Al3Sc(111) on a Zr-terminated orthorhombic perovskite-structured CaZrO3(010) substrate by ML-r²SCAN+rVV10 with HSE06 band edges -> electron barrier height 1.63 eV
Bi(0001) on a rock salt-structured NaCl(110) substrate by ML-r²SCAN+rVV10 with HSE06 band edges -> electron barrier height 3.11 eV
Ru(0001) on C(111) (diamond structure) by ML-r²SCAN+rVV10 with HSE06 band edges -> electron barrier height 4.04 eV
Co(0001) on a scheelite-structured BaWO4(101) substrate by ML-r²SCAN+rVV10 with HSE06 band edges -> electron barrier height 2.47 eV
Cd(0001) on a Ca-terminated orthorhombic perovskite-structured CaZrO3(010) substrate by ML-r²SCAN+rVV10 with HSE06 band edges -> electron barrier height 2.12 eV
Ni(001) on a scheelite-structured PbWO4(001) substrate by ML-r²SCAN+rVV10 with HSE06 band edges -> electron barrier height 1.57 eV
Y(0001) on a rock salt-structured MgO(001) substrate by ML-r²SCAN+rVV10 with HSE06 band edges -> electron barrier height 1.97 eV
Mo(110) on a TiO2-terminated cubic perovskite-structured BaTiO3(001) substrate by ML-r²SCAN+rVV10 with HSE06 band edges -> electron barrier height -0.02 eV